Properties predicted by machine learning for possibly hypothetical materials:

Crystal  Functional  Remark  Result
AgNbO3/PbSnO3 on Ba0.5Ca0.5SnO3(001)  an ML model of a dielectric-dependent hybrid+SOC  this method failed a lab check  valence band offset Ev(AgNbO3) − Ev(PbSnO3) 0.24 eV
calcium zirconate/silver niobate interface, coherently strained to (001)-oriented BaHf0.75Ti0.25O3  an ML model of a dielectric-dependent hybrid+SOC  this method failed a lab check  valence band offset Ev(CaZrO3) − Ev(AgNbO3) -1.22 eV
β-AlInxGa1−xO3 (x = 0.5)/β-Al1.25In0.5Ga0.25O3 interface, coherently strained to (001)-oriented β-Al0.5Ga1.5O3  an ML model of a dielectric-dependent hybrid+SOC  this method failed a lab check  valence band offset Ev(β-AlIn0.5Ga0.5O3) − Ev(β-Al1.25In0.5Ga0.25O3) 0.14 eV
β-Al0.5In0.25Ga1.25O3/β-Al1.5In0.25Ga0.25O3 interface, coherently strained to (010)-oriented β-Ga2O3  an ML model of a dielectric-dependent hybrid+SOC  this method failed a lab check  valence band offset Ev(β-Al0.5In0.25Ga1.25O3) − Ev(β-Al1.5In0.25Ga0.25O3) 0.29 eV
potassium niobate/BaxCa1−xTiO3 (x = 0.5) interface, coherently strained to (001)-oriented BaTiO3  an ML model of a dielectric-dependent hybrid+SOC  this method failed a lab check  valence band offset Ev(KNbO3) − Ev(Ba0.5Ca0.5TiO3) -0.10 eV
potassium tantalate/lead metastannate interface, coherently strained to (001)-oriented BaZrO3  an ML model of a dielectric-dependent hybrid+SOC  this method failed a lab check  valence band offset Ev(KTaO3) − Ev(PbSnO3) -0.22 eV
β-Al1.25In0.5Ga0.25O3/β-Al1.5In0.5O3 on β-Al0.75In0.25GaO3(−201)  an ML model of a dielectric-dependent hybrid+SOC  this method failed a lab check  valence band offset Ev(β-Al1.25In0.5Ga0.25O3) − Ev(β-Al1.5In0.5O3) 0.16 eV
PbGexTi1−xO3 (x = 0.25)/BiYO3 interface, coherently strained to (001)-oriented LaScO3  an ML model of a dielectric-dependent hybrid+SOC  this method failed a lab check  valence band offset Ev(PbGe0.25Ti0.75O3) − Ev(BiYO3) -0.18 eV
β-Al0.5In0.5GaO3/β-In0.25Ga1.75O3 on β-Ga2O3(−201)  an ML model of a dielectric-dependent hybrid+SOC  this method failed a lab check  valence band offset Ev(β-Al0.5In0.5GaO3) − Ev(β-In0.25Ga1.75O3) 0.27 eV
KTa0.25Sb0.75O3/CaZrO3 on Ba0.5Pb0.5TiO3(001)  an ML model of a dielectric-dependent hybrid+SOC  this method failed a lab check  valence band offset Ev(KTa0.25Sb0.75O3) − Ev(CaZrO3) -0.31 eV
β-Ga2O3/β-Al0.25In0.5Ga1.25O3 interface, coherently strained to (001)-oriented β-Ga2O3  an ML model of a dielectric-dependent hybrid+SOC  this method failed a lab check  valence band offset Ev(β-Ga2O3) − Ev(β-Al0.25In0.5Ga1.25O3) -0.19 eV
potassium tantalate/BaxSr1−xTiO3 (x = 0.5) interface, coherently strained to (001)-oriented PrScO3  an ML model of a dielectric-dependent hybrid+SOC  this method failed a lab check  valence band offset Ev(KTaO3) − Ev(Ba0.5Sr0.5TiO3) -0.35 eV